Estimated by a model fitted to DFT

Formula, Symmetry, System, Theory, Remark, Result
diamond cubic Si, Fd-3m, Ag on Si's site next to Sn on Si's site, ML-HSE06, -, binding energy for Ag_Si⁻ + Sn_Si⁰ -> (Ag_Si–Sn_Si)⁻ (energy released on pairing) 0.31 eV
wurtzite aluminum nitride, -, Cl_N–Nb_Al pair, estimated HSE06, shallow levels aren't counted, acceptor level (0/−) above E_v 5.34 eV
CuAu-type InGaAs₂, -, "K_In–Mo_In pair, ordered alloy", surrogate HSE06, -, "binding energy for p-type limit, E_F = E_v (energy released on pairing) 0.27 eV"
corundum alumina, -, "migration of the carbon interstitial, net charge 0", ML-r2SCAN, -, migration barrier 2.79 eV
2H-tungsten diselenide, -, C_Se–Sn_W pair, ML-predicted HSE06, shallow levels aren't counted, acceptor level (0/−) above E_v 0.25 eV
wurtzite gallium nitride, P6₃mc, Na_Ga–Fᵢ pair, estimated HSE06, shallow levels aren't counted, double acceptor level (−/2−) above E_v 1.61 eV
zinc-blende GaP, F-43m, F on P's site next to interstitial O, ML-predicted HSE06, shallow levels aren't counted, double donor level (2+/+) above E_v 0.9 eV
2H-MoS2, P63/mmc, Lu on Mo's site next to Nb on Mo's site, ML-HSE06, -, binding energy for Lu_Mo⁻ + Nb_Mo⁻ + h⁺ -> (Lu_Mo–Nb_Mo)⁻ (energy released on pairing) -0.14 eV
zincblende indium phosphide, F4̄3m, I_P–Liᵢ pair, ML-HSE06, -, binding energy for E_F = E_v + E_g/2 (energy released on pairing) -0.62 eV
4H-silicon carbide, -, "vacancy-assisted diffusion of substitutional zinc on silicon sites, doubly positive", ML-r2SCAN, -, migration barrier 4.07 eV
tetragonal tin monoxide, -, C_O–Na_Sn pair, ML-estimated HSE06, -, binding energy for C_O⁴⁺ + Na_Sn⁻ -> (C_O–Na_Sn)³⁺ (energy released on pairing) 1.66 eV
h-BN, P63/mmc, Be on B's site next to Zn on B's site, estimated HSE06, -, binding energy for neutral defects (energy released on pairing) 1.1 eV